These calculated values have been blurred a little, so none is exact

Task: estimate the approximate HSE06 result for a vacancy of Hf next to interstitial Li in monoclinic HfO2 in P21/c (remark: the atom fills the vacancy; v_Hf(-4) may not be converged).
Answer: association energy (Fermi level in the middle of the gap, energy released on pairing) 4.15 eV

Task: estimate the approximate HSE06 result for a Te–Bi defect pair (Te_Si–Bi_Si) in elemental silicon.
Answer: association energy (Fermi level in the middle of the gap, energy released on pairing) 0.15 eV

Task: estimate the approximate HSE06 result for As on Ga's site next to Cu on Ga's site in zinc-blende GaAs in F-43m.
Answer: association energy ((As_Ga–Cu_Ga)⁻ from As_Ga⁺ + Cu_Ga²⁻, energy released on pairing) 0.91 eV

Task: estimate the approximate HSE06 result for a Zn–Ga defect pair (Zn_In–Ga_In) in bixbyite diindium trioxide (remark: the host may rearrange around Ga_In–Zn_In(+1); the host may rearrange around Zn_In(+1)).
Answer: association energy ((Ga_In–Zn_In)⁺ from Ga_In⁰ + Zn_In⁺, energy released on pairing) -0.15 eV

Task: estimate the approximate HSE06 result for a N–N defect pair (N_i–N_i) in aluminium nitride.
Answer: association energy (neutral pair from neutral constituents, energy released on pairing) 1.82 eV

Q: What does approximate HSE06 give for a vacancy–Y defect pair (V_O–Y_Ge) in alpha-quartz germanium(IV) oxide in P3121, No. 152 (remark: Y_Ge can rearrange into a lower defect)?
A: The association energy (neutral pair from neutral constituents, energy released on pairing) is 2.27 eV.

Task: estimate the approximate HSE06 result for Al on Zn's site next to Al on Zn's site in ZnTe in F-43m.
Answer: association energy (neutral pair from neutral constituents, energy released on pairing) 0.8 eV

Task: estimate the approximate HSE06 result for a vacancy–Be defect pair (V_N–Be_Ga) in gallium mononitride.
Answer: association energy (neutral pair from neutral constituents, energy released on pairing) 3.71 eV

Q: What does approximate HSE06 give for a Li–Ge defect pair (Li_i–Ge_Si) in low quartz (silicon(IV) oxide)?
A: The association energy (neutral pair from neutral constituents, energy released on pairing) is 1.44 eV.

Task: estimate the approximate HSE06 result for a Sr–Nb defect pair (Sr_Zr–Nb_Zr) in monoclinic zirconium(IV) oxide.
Answer: association energy ((Nb_Zr–Sr_Zr)⁻ from Nb_Zr⁺ + Sr_Zr²⁻, energy released on pairing) 0.61 eV

Task: estimate the approximate HSE06 result for Y on Ti's site next to interstitial H in anatase TiO2 in I41/amd.
Answer: association energy ((Y_Ti–H_i)⁰ from Y_Ti⁻ + H_i⁺, energy released on pairing) -0.13 eV

Q: What does approximate HSE06 give for an O–Ge defect pair (O_i–Ge_La) in hexagonal lanthanum sesquioxide in P-3m1, No. 164?
A: The association energy (neutral pair from neutral constituents, energy released on pairing) is 1.18 eV.